Formula  Symmetry  Method  Mean linear thermal expansion at 300 K [ppm/K]
SmMgGe  P4/nmm  ML-DFT-r2SCAN  13.0
Ti4CPd7  Pm  ML-DFT-r2SCAN  10.5